Machine-learning estimates, not calculations

| formula | theory | remark | W$_{sep}$ [J m-2] |
|---|---|---|---|
| Sb(0001) on MoB(110) (α-MoB structure) | ML-predicted r2SCAN+rVV10 | this method has passed no lab check, and failed one on pairs that react | 1.26 |
| monoclinic HfS$_{3}$(001)/antifluorite Na$_{2}$Te(111) junction | ML-predicted r2SCAN+rVV10 | - | 0.25 |
| cubic LaS(100)/orthorhombic Nb$_{2}$C(201) junction | ML-predicted r2SCAN+rVV10 | - | 1.89 |
| L12 VIr$_{3}$(100)/cubic LaZn(111) junction | ML-predicted r2SCAN+rVV10 | - | 3.9 |
| I4/mmm WSi2(110) on P21/m Ir4Si5(001) | ML-predicted r2SCAN+rVV10 | - | 3.49 |
| Pm-3m ZrRh3(110) on Fm-3m SrF2(110) | ML-predicted r2SCAN+rVV10 | this method failed a lab check: work of separation | 1.41 |
| orthorhombic PdGe(101)/monoclinic CaTiSiO$_{5}$(100) junction | ML-predicted r2SCAN+rVV10 | this method failed a lab check: work of separation | 0.77 |
| tetragonal Ba$_{2}$Nb$_{5}$O$_{9}$(001)/hexagonal WB$_{2}$(10-12) junction | ML-predicted r2SCAN+rVV10 | - | 2.18 |